# Predictions of a model fitted to DFT for possibly hypothetical materials

ML-r²SCAN with HSE06 band edges run on AlN (0001)/WB2 interface (remark: this method failed a lab check) finished: Schottky barrier to the conduction band = 2.88 eV
ML-r²SCAN with HSE06 band edges run on AlGaSb2 (001)/Zr interface (remark: this method failed a lab check) finished: Schottky barrier to the conduction band = 0.38 eV
ML-r²SCAN with HSE06 band edges run on β-Ga2O3 (-201)/BeAu interface (remark: this method failed a lab check) finished: Schottky barrier to the conduction band = -0.17 eV
ML-r²SCAN with HSE06 band edges run on c-BN (001)/IrO2 interface (remark: this method failed a lab check) finished: Schottky barrier to the conduction band = 4.35 eV